Calculated results with some random noise added

compound & symmetry & case & method & remark & result \\
\hline
hafnon (hafnium orthosilicate) & - & defect pair of a N dopant on an O site and Si on the Hf site (NO–SiHf) & approximate HSE06 & N_O–Si_Hf(+4) may not be converged & transition level above valence band (+4/+3) 0.31 eV \\
diamond cubic elemental silicon & Fd-3m, no. 227 & defect pair of substitutional Al and substitutional C (AlSi–CSi) & approximate HSE06 & - & binding energy (positive if they attract) (Al_Si(-1) + C_Si(0) → Al_Si–C_Si(-1)) 0.93 eV \\